{"compound": "crystalline Nb₃YN₄ gate electrode on Al₂O₃", "method": "ML-DFT (r2SCAN)", "remark": "a learned potential made the glass", "unrelaxed work of separation [J/m²]": 1.56}